Values estimated by a neural network for known or invented materials.

ML-DFT (r2SCAN) run on MnIn gate electrode on a-Al2O3 (remark: a learned potential made the glass; this method failed a lab check) finished: effective work function = 4.23 eV
ML-HSE06+SOC run on In0.8125Ga0.1875As0.6875P0.3125/Ga0.875Al0.125Sb heterojunction grown on InAs(001) (remark: this method failed a lab check) finished: hole barrier from the first layer into the second = -0.55 eV
ML-DFT (r2SCAN) run on Cu3Co6Mn4S16 [#12] finished: shear modulus = 43.3 GPa
ML-DFT (r2SCAN) run on Sn7Cu4Co28La14NaSb23(001) surface [#5] finished: work function = 3.39 eV